Every entry in this file is a machine-learned estimate of what the listed functional would return, not a calculated or measured result. Some random noise has been added.

The ML-estimated DFT (r2SCAN) prediction for the relaxed separation work (lower of the values for leaving the impurity on the film or on the substrate) of the Ni (111)/Si₃N₄ (0001) (α-silicon nitride structure) stack with S at 1.9 atoms per nm² between the layers (remark: not checked against measurements) is 1.4 J/m².
As for the Al$_{Ge}$–Ca$_{Ge}$ pair in diamond-cubic germanium, the binding energy (positive if they attract) (between neutral defects) with ML-estimated hybrid DFT (HSE06) comes out at 0.73 eV.
For interstitial H at an interface site in the PdSn₃/Si (110) stack (remark: an idealized interface), we find the ML-estimated DFT (r2SCAN) energy of segregation (dopant at the optimal interface site minus dopant in the semiconductor) to be -1.10 eV.
Here the dopant segregation energy (best interface site relative to the semiconductor interior, negative if the interface is preferred) for the B_i defect located at the Ge (110)/VSi₂ (CrSi2 type) boundary (remark: an idealized interface) is given by ML-estimated DFT (r2SCAN) as -3.2 eV.
Based on ML-estimated hybrid DFT (HSE06), the binding energy Eb for neutral pair from neutral constituents (> 0 is attractive) for the complex formed by substitutional S on the Ge site and substitutional Fe on the Si site in zincblende Si₀.₅Ge₀.₅ (an ordered alloy) is estimated at about 2.4 eV.
In the ML-estimated DFT (r2SCAN) description of one Ta atom in an interstitial position at the plane of contact between CaGe (CrB type) and Ge (001) (remark: an idealized interface), the segregation energy (best interface site versus semiconductor bulk, negative values favour pile-up) is -0.9 eV.
If ML-estimated hybrid DFT (HSE06) is used for substitutional chlorine next to a platinum interstitial (Cl_Si–Pt_i) in diamond cubic Si (No. 227), the resulting complex binding energy for neutral defects (energy cost of separating the pair) is 2.4 eV.
Entry for Zn on Y's site next to interstitial Cu in cubic Y2O3 (Ia-3): ML-estimated hybrid DFT (HSE06) binding energy (positive if they attract) (between neutral defects) = 5.1 eV.
For the ZrGe₂/Si (001) interface with a single P atom replacing Si (remark: an idealized interface), the energy of segregation (dopant at the optimal interface site minus dopant in the semiconductor) at the ML-estimated DFT (r2SCAN) level of theory is about -0.7 eV.
The ML-estimated DFT (r2SCAN) value of the relaxed work of adhesion for the Au (111)-on-IrO₂ (110) (rutile type) interface carrying 6.7 atoms/nm² of Cl (remark: not checked against measurements) is 0.8 J/m².
When the Bi-on-Si substitution at the interface that SiGe (110) forms with Tm (remark: an idealized interface) is treated with ML-estimated DFT (r2SCAN), the segregation energy (energy change on moving the dopant from inside the semiconductor to its most stable interface site) is -1.6 eV.
Question: For a pair made of a fluorine interstitial defect and fluorine replacing oxygen (F(i)–F(O)) in ZrSiO4 (I41/amd), what is the complex binding energy (neutral defects, positive means attraction) in ML-estimated hybrid DFT (HSE06)? Answer: 4.73 eV.
For reference, the ML-estimated DFT (r2SCAN) segregation energy (minimum dopant energy over interface sites minus its energy within the semiconductor) for Hf at an interstitial site in the interfacial region of AuAl₂ (fluorite type)/Si (001) (remark: an idealized interface) is about -2.0 eV.
With exchange and correlation described by ML-estimated DFT (r2SCAN), the minimum segregation energy (interface minus semiconductor interior, at the most favourable site) for one Pd atom in an interstitial position at the interface that Si (001) forms with Mg (hcp) (remark: an idealized interface) is -1.85 eV.
We report the ML-estimated r2SCAN+rVV10 interfacial work of separation for the In (101)/Ta₂C (0001) (anti-CdI2 type) boundary decorated with S at a dose of 4.0e14 cm^-2 (remark: this method has passed no lab check, and failed one on pairs that react) as 1.90 J/m².
Method: ML-estimated hybrid DFT (HSE06); property: defect-pair binding energy; structure: Br at a site normally held by S immediately neighbouring an adsorbed Cr atom in 1L MoS₂ (remark: all defects neutral); value: 2.29 eV.
Based on ML-estimated DFT (r2SCAN), the relaxed work of separation (impurity left on the energetically preferred surface) for Pd (111) on Mo₂C (111) (ζ-Fe2N type) with B at a dose of 1.1e15 cm^-2 trapped beneath the film (remark: not checked against measurements) is estimated at about 3.26 J/m².
Note on an interstitial Cl atom at the junction of Ta₂B and Si (001) (remark: an idealized interface): interfacial dopant segregation energy with ML-estimated DFT (r2SCAN) is about -2.4 eV.
